Estimates, from a fitted model

compound | ML-estimated highest zone-center phonon frequency [cm⁻¹]
OsF4 (osmium tetrafluoride) is 694
MnGa2H16C4O4N4 is 2957
RbCsNiC2 is 1719
BeMn4Se5 is 399
Rb0.1Cs1.9Cl3 (Fmmm, no. 69) is 234
Rb2CaBr4 is 184
SrCdS2 is 265
Rb2NaY0.99Cr0.01Cl6 is 287
Sn0.38Pb0.62Se is 49.6
CsTaO3 (cesium tantalate) is 640
Cr2Si4Pb3O14 is 1064
K2LiInF6 is 537
CuZrO3 (copper zirconate) is 739
AgO2 is 725
TiEuSe3 is 261
Cr2MoNd2O9 is 796